# Estimates from a network trained on simulations for possibly hypothetical materials (not simulated directly)

Compound	Functional	Remark	Electron barrier from In₀.₃₁₂₅Al₀.₆₈₇₅N into In₀.₃₁₂₅Al₀.₆₂₅Ga₀.₀₆₂₅N [eV]
Al₀.₆₈₇₅In₀.₃₁₂₅N/In₀.₃₁₂₅Al₀.₆₂₅Ga₀.₀₆₂₅N heterojunction on GaN(101̄0)	ML-HSE06 + spin-orbit coupling	this method failed a lab check	-0.04